| formula | space group | case | method | remark | result |
|---|---|---|---|---|---|
| CaAu$_{11}$Ge | P$\bar{6}$, No. 174 | - | ML-r2SCAN | - | bulk modulus 119 GPa |
| crystalline W$_{3}$ZrN$_{4}$/ZrO$_{2}$ interface | - | - | ML-r2SCAN | a learned potential made the glass; this method failed a lab check | effective workfunction Φ$_{eff}$ 4.24 eV |
| Ba$_{2}$CaAl$_{2}$As$_{4}$ | C2/m, No. 12 | La-for-Ca substitution | ML-r2SCAN+rVV10 with HSE06 band edges | further charges may be stable | (-1/0) level relative to the valence band maximum 1.11 eV |
| Zn$_{2}$Tb$_{2}$O$_{5}$ on a 4H-SiC substrate | - | - | ML-r2SCAN with hybrid band edges | a learned potential made the glass; this method failed a lab check; 4f levels left out | ΔE$_{c}$ (insulator minus the semiconductor) -0.91 eV |
| InGa$_{3}$N$_{4}$(010) [wurtzite (11-20)]/Cu$_{2}$O(110) heterointerface | - | - | ML-r2SCAN+rVV10 with HSE06 band edges | - | valence band offset E$_{v}$(film) − E$_{v}$(substrate) -0.59 eV |
| Sb | R$\bar{3}$m, No. 166 | Si at infinite dilution | ML-r2SCAN+rVV10 | - | heat of solution ΔH$_{sol}$ from the pure element 0.69 eV |
| a-As-Si (50 at.% Si, balance As) | - | - | ML-r2SCAN with HSE06's shift | a learned potential made the glass; this method failed a lab check | predicted Tauc gap 1.38 eV |
| (2 0 1) Mg$_{2}$SeO surface | P$\bar{4}$m2, No. 115 | - | ML-r2SCAN+rVV10 | - | E$_{surf}$ 0.92 J/m2 |